The numbers that follow are not calculations or measurements: all are machine-learned estimates of what the specified method would give. Some random noise has been added.

The ML-estimated DFT (r2SCAN) functional places the best-site segregation energy for chromium at an interstitial site placed at the CaO-on-Si(001) interface (remark: an idealized interface; a learned potential made the glass) at 0.2 eV.
Within ML-estimated DFT (r2SCAN), the segregation energy for an interface between HfGe and Si(110) containing an interstitial platinum atom (remark: an idealized interface) comes to -3.0 eV.
The segregation energy (minimum dopant energy over interface sites minus its energy within the semiconductor) that ML-estimated DFT (r2SCAN) assigns to an interface between V and Si(110) containing the hydrogen interstitial (remark: an idealized interface) is about -1.3 eV.
The table lists the ML-estimated DFT (r2SCAN) segregation energy (best interface site versus semiconductor bulk, negative values favour pile-up) for the Sc/Si(001) interface with substitutional nitrogen (remark: an idealized interface) as about -3.94 eV.
We report the ML-estimated DFT (r2SCAN) interface segregation energy for the Au_i defect at an interface site in the Tl/SiGe(001) stack (remark: an idealized interface) as -2.7 eV.
With exchange and correlation described by ML-estimated DFT (r2SCAN), the interface segregation energy (referenced to the dopant inside the semiconductor, negative if the best interface site attracts it) for nitrogen on the Si sublattice at the plane of contact between WSi₂ and SiGe(001) (remark: an idealized interface) is about -1.5 eV.
Checked the ML-estimated DFT (r2SCAN) energy of segregation (dopant at the optimal interface site minus dopant in the semiconductor) for an interface between ScNiSi and Si(001) containing aluminum at a site normally held by Si (remark: an idealized interface) and got about -1.4 eV.
Within ML-estimated DFT (r2SCAN), the segregation energy per dopant atom for one tin atom in place of a host Si atom sitting between the Ta₂B film and the Si(110) surface (remark: an idealized interface) comes to -0.4 eV.
The predicted segregation energy (negative when the best interface site is more stable than a site inside the semiconductor) for the CaGe/Si(110) interface with the tungsten interstitial (remark: an idealized interface), using ML-estimated DFT (r2SCAN), is about -1.9 eV.
The ML-estimated DFT (r2SCAN) prediction for the segregation energy (final minus initial energy as the dopant leaves the semiconductor interior for the best interface site) of the C_Si substitutional defect at the interface of LaGa₂ on Si(001) (remark: an idealized interface) is about -0.4 eV.
If you need the segregation energy (minimum dopant energy over interface sites minus its energy within the semiconductor) for the Ta_i defect where TiPt₈ (relaxed from COD 1522696) meets Si(110) (remark: an idealized interface), ML-estimated DFT (r2SCAN) gives -1.5 eV.
When an interstitial cobalt atom at the boundary between SiGe(001) and a film of NiSi₂ (fluorite type) (remark: an idealized interface) is treated with ML-estimated DFT (r2SCAN), the segregation energy (minimum dopant energy over interface sites minus its energy within the semiconductor) is -2.2 eV.
With exchange and correlation described by ML-estimated DFT (r2SCAN), the segregation energy for one arsenic atom in place of a host Si atom at the interface of SiGe(110) with an overlayer of NiGa (remark: an idealized interface) is -0.9 eV.
Method: ML-estimated DFT (r2SCAN); property: segregation energy (energy change on moving the dopant from inside the semiconductor to its most stable interface site); structure: one palladium atom in an interstitial position located at the Si(001)/WNi₄ boundary (remark: an idealized interface); value: -1.73 eV.
